{"compound": "Rb12Zn2Se7S", "space_group": "Cm", "method": "ML-r2SCAN and r2SCAN+rVV10", "static relative permittivity": 6.9}
{"compound": "Mg2 N3 Sb1", "space_group": "C2/m, #12", "method": "ML-DD-RSH-CAM with spin-orbit coupling", "predicted E_g [eV]": 3.67}